crystal; space group; case; functional; remark; result
AlxGa1−xAs (x = 0.5)/Al0.0625Ga0.9375As0.5P0.5 heterostructure, pseudomorphic on Ge(001); -; -; ML-HSE06 + spin-orbit coupling; this method failed a lab check; VBM of Al0.5Ga0.5As relative to Al0.0625Ga0.9375As0.5P0.5 -0.13 eV
film of BaSi6 on silicon(110); -; -; ML-r2SCAN with HSE06 band edges; this method failed a lab check; n-type Schottky barrier height 0.66 eV
hafnium(0001) on top of titanium nitride (100); -; -; ML-r2SCAN+rVV10; this method failed a lab check; separation work 3.15 J/m^2
trigonal F15Ga2Lu2N; P3m1, #156; -; ML-HSE06; -; high-frequency dielectric constant 1.98
Fe3GaO6; R-3; (21-34) surface; ML-r2SCAN; -; E_vac − E_VBM 5.64 eV
Ba2AuAlO6; Fm-3m; -; ML-HSE06; -; high-frequency dielectric constant 5.74
Sc2Ni2Ge; C2/c; -; ML-r2SCAN; -; ωp 2.69 eV
tantalum disulfide contact to monolayer molybdenum ditelluride; -; -; ML-r2SCAN+rVV10 with HSE06 band edges; this method failed a lab check; n-type Schottky barrier height 1.43 eV
β-Cl4Th; -; niobium at the thorium position; ML-HSE06; further charges may be stable; ε(0/1+) − Ev 1.90 eV
AlxGa1−xSb (x = 0.125)/In0.8125Ga0.1875As0.75Sb0.25 heterostructure, pseudomorphic on InP(001); -; -; ML-HSE06 + spin-orbit coupling; this method failed a lab check; CBM of In0.8125Ga0.1875As0.75Sb0.25 relative to Al0.125Ga0.875Sb -0.94 eV
molybdenum(110)/ruthenium diboride-structured ruthenium diboride (110) interface; -; -; ML-r2SCAN+rVV10; this method failed a lab check; ideal work of separation (W_sep) 4.99 J/m^2
antimony(0001) contact to monolayer MoSi2N4; -; -; ML-r2SCAN+rVV10; -; ideal work of separation (unrelaxed) 0.24 J/m^2
BaRh4Sb2O12; I4/m; (103) surface; ML-r2SCAN; -; surface energy γ 1.42 J/m^2
hexagonal Ca3SrZn2; P6/mmm, #191; -; ML-r2SCAN; -; B0 23.7 GPa
NaGa(SO4)2; C2/m; -; ML-r2SCAN; -; ΔEf -1.74 eV atom⁻¹
tetragonal CdMgSe2; I-42d, #122; selenium antisite on the cadmium site; ML-HSE06; further charges may be stable; ε(0/1+) − Ev 0.71 eV